Estimated by a model fitted to DFT

We ran surrogate r2SCAN+rVV10 on Ti3AlN(110) [Pm-3m]/NdS(100) [Fm-3m] and found that its ideal work of separation (W_sep) is 2.41 J m-2.

When Si2N2O(110) with a Ce(001) overlayer is calculated with surrogate r2SCAN+rVV10 (remark: this method failed its lab check), the separation work is 2.52 J m-2.

We ran surrogate r2SCAN+rVV10 on P-3m1 TiTe2(0001) on Pm-3m NbRh3(100) and found that its ideal work of separation (W_sep) is 1.95 J m-2.

When Hf2Te(001) [C2/m]/BaO2(001) [I4/mmm] is calculated with surrogate r2SCAN+rVV10 (remark: this method failed a lab check: work of separation), the ideal work of separation (W_sep) is 2.4 J m-2.

We ran surrogate r2SCAN+rVV10 on NbGa3(101) [I4/mmm]/TiRu(110) [Pm-3m] and found that its ideal work of separation (W_sep) is 3.85 J m-2.

When Bi2Te2S(0001) [R-3m]/ZrO2(100) [Pca21] is calculated with surrogate r2SCAN+rVV10, the ideal work of separation (W_sep) is 0.33 J m-2.

We ran surrogate r2SCAN+rVV10 on MgSiN2(100) with a Be(0001) overlayer (remark: this method failed its lab check) and found that its separation work is 1.71 J m-2.

When I-42d CuAlSe2(110) on P63/mmc LiO(11-20) is calculated with surrogate r2SCAN+rVV10, the ideal work of separation (W_sep) is 0.9 J m-2.

When Pd(111) [Fm-3m]/BiInO3(010) [Pna21] is calculated with surrogate r2SCAN+rVV10 (remark: this method failed a lab check: work of separation), the ideal work of separation (W_sep) is 1.69 J m-2.

When TiB2(10-11) [P6/mmm]/BeO(11-20) [P63mc] is calculated with surrogate r2SCAN+rVV10 (remark: this method failed a lab check: work of separation), the ideal work of separation (W_sep) is 0.78 J m-2.

When ThIr5(0001) [P6/mmm]/CsS(010) [Immm] is calculated with surrogate r2SCAN+rVV10 (remark: this method failed a lab check: work of separation), the ideal work of separation (W_sep) is 1.49 J m-2.

We ran surrogate r2SCAN+rVV10 on Mo3Ga(100) [Pm-3n]/Co2Si(001) [Pnma] and found that its ideal work of separation (W_sep) is 4.39 J m-2.

We ran surrogate r2SCAN+rVV10 on MoP(0001) [P-6m2]/InVO4(010) [Cmcm] (remark: this method failed a lab check: work of separation) and found that its ideal work of separation (W_sep) is 2.68 J m-2.

We ran surrogate r2SCAN+rVV10 on NdCd(111) [Pm-3m]/Co(0001) [P63/mmc] and found that its ideal work of separation (W_sep) is 2.92 J m-2.

We ran surrogate r2SCAN+rVV10 on ErMg(100) [Pm-3m]/PtAs2(100) [Pa-3] (remark: this method failed a lab check: work of separation) and found that its ideal work of separation (W_sep) is 3.19 J m-2.

When Ag(100) [Fm-3m]/NaBr(110) [Fm-3m] is calculated with surrogate r2SCAN+rVV10 (remark: this method failed a lab check: work of separation), the ideal work of separation (W_sep) is 0.48 J m-2.

We ran surrogate r2SCAN+rVV10 on Ta-ended Ta2N(10−11) with a NiAl(110) overlayer (remark: this method has passed no lab check, and failed one on pairs that react) and found that its separation work is 3.97 J m-2.

When PaAs(100) [Fm-3m]/NdS(100) [Fm-3m] is calculated with surrogate r2SCAN+rVV10, the ideal work of separation (W_sep) is 2.03 J m-2.

When HoRh(111) [Pm-3m]/RbHoSe2(10-14) [R-3m] is calculated with surrogate r2SCAN+rVV10 (remark: this method failed a lab check: work of separation), the ideal work of separation (W_sep) is 1.27 J m-2.

When Bi3Se4(0001) [R-3m]/MgAu(100) [Pm-3m] is calculated with surrogate r2SCAN+rVV10, the ideal work of separation (W_sep) is 2 J m-2.

When VSi2(0001) with a Cd(0001) overlayer is calculated with surrogate r2SCAN+rVV10 (remark: this method has passed no lab check, and failed one on pairs that react), the separation work is 1.41 J m-2.

We ran surrogate r2SCAN+rVV10 on TiB2(0001) [P6/mmm]/Mg3Sb2(0001) [P-3m1] (remark: this method failed a lab check: work of separation) and found that its ideal work of separation (W_sep) is 2.83 J m-2.

When P63/mmc Hf3Al3C5(0001) on I4/mcm Ta2Ni(211) is calculated with surrogate r2SCAN+rVV10, the ideal work of separation (W_sep) is 3.6 J m-2.

When IrO2(101) [P42/mnm]/Ti2N(111) [P42/mnm] is calculated with surrogate r2SCAN+rVV10, the ideal work of separation (W_sep) is 5.55 J m-2.